{"formula": "Cu1 Ga1 O3", "sg": "C2/m", "case": "(100) surface", "xc": "ML-r²SCAN+U", "ionization energy [eV]": 6.88}
{"formula": "Li1 Na3 O5 Te1", "sg": "P1̄", "case": "(010) surface", "xc": "ML-r2SCAN", "ionization energy [eV]": 4.82}
{"formula": "Bi1 Cr5 O12 Rh2", "sg": "P3̄m1", "case": "(101̄0) surface", "xc": "ML-r2SCAN", "ionization energy [eV]": 4.55}
{"formula": "Er2 Mg1 S4", "sg": "Fd3̄m", "case": "(111) surface", "xc": "ML-r²SCAN+rVV10", "remark": "4f levels left out", "ionization energy [eV]": 4.94}